CTaTi2 in Cmcm, neutral missing C atom (VC), C-rich by ML-r2SCAN → defect formation energy 3.10 eV
GaO2Tl in C2, neutral missing O atom (VO), O-rich by ML-r2SCAN → defect formation energy 3.82 eV
Hf2Mg3 in R32, neutral missing Hf atom (VHf), Hf-rich by ML-r2SCAN → defect formation energy 1.92 eV
Ni4GeSi in P21/m, neutral Ge vacancy, Ge-rich by ML-r2SCAN → defect formation energy 1.58 eV
B3FeRh6 in Cmc2_1, neutral missing Rh atom (VRh), Rh-rich by ML-r2SCAN → defect formation energy 1.46 eV
Ba2LaNi2SbO8 in P63/mmc, neutral O vacancy, O-rich by ML-r2SCAN → defect formation energy 3.64 eV
Mg2CaMoO6 in I4/m, neutral O vacancy, O-rich by ML-r2SCAN → defect formation energy 4.46 eV
AlBa2O6Ta in P-3m1, neutral missing O atom (VO), O-rich by ML-r2SCAN → defect formation energy 6.70 eV
GeSiY in Pnma, neutral missing Ge atom (VGe), Ge-rich by ML-r2SCAN → defect formation energy 0.55 eV
double perovskite InO6OsSr2, neutral missing O atom (VO), O-rich by ML-r2SCAN+U → defect formation energy 4.53 eV
Ir3O18Pb2Sr4W3 in C2/c, neutral missing Sr atom (VSr), Sr-rich by ML-r2SCAN+U → defect formation energy 4.98 eV
BeNiRhSi in Pmmm, neutral missing Ni atom (VNi), Ni-rich by ML-r2SCAN → defect formation energy 0.84 eV
Fe2Ga4MnNi in R-3m, neutral missing Mn atom (VMn), Mn-rich by ML-r2SCAN → defect formation energy -0.03 eV
Cs2PbCd2Te4 in C2/m, neutral Cd vacancy, Cd-rich by ML-r2SCAN+rVV10 → defect formation energy 1.90 eV
BaPb(PO4)2 in C2/m, neutral Pb vacancy, Pb-rich by ML-r2SCAN+U → defect formation energy 8.97 eV
AgAsTi2 in R-3, neutral missing Ti atom (VTi), Ti-rich by ML-r2SCAN → defect formation energy 1.77 eV
RhTi2V in P4_2/mmc, neutral missing Ti atom (Va_Ti), Ti-rich by ML-r2SCAN → defect formation energy 2.89 eV
Ti10CuSn6 in P-31m, neutral Sn vacancy, Sn-rich by ML-r2SCAN → defect formation energy 3.43 eV
Bi4Li6Se6SrTe7 in P-3m1, neutral missing Sr atom (VSr), Sr-rich by ML-r2SCAN → defect formation energy 5.71 eV
Bi2Mn10Se7 in Imm2, neutral missing Se atom (VSe), Se-rich by ML-r2SCAN+rVV10 → defect formation energy 3.17 eV
B2O6TiTl2 in R-3m, neutral missing O atom (VO), O-rich by ML-r2SCAN+rVV10 → defect formation energy 5.67 eV
In9KNi2 in P6/mmm, neutral missing Ni atom (VNi), Ni-rich by ML-r2SCAN → defect formation energy 0.78 eV
Ge2In2O7 in C2/m, neutral missing O atom (VO), O-rich by ML-HSE06 → defect formation energy 3.18 eV
C2GeTi3 MAX phase, neutral missing C atom (VC), C-rich by ML-r2SCAN → defect formation energy 2.72 eV